ML-DFT-r2SCAN gives PdIn6Zn2 (space group Pmma) a permittivity at 633 nm (ε2) of 24.
ML-DFT-r2SCAN predicts that La2Cd6Sn3 (space group P-62m) has a permittivity at 633 nm (ε2) of 36.
ML-DFT-r2SCAN gives Mn4Ni5SnGe3P (space group I4122) a permittivity at 633 nm (ε2) of 18.
ML-DFT-r2SCAN gives Ca2PtCu3Ga4 (space group P-4m2) a permittivity at 633 nm (ε2) of 14.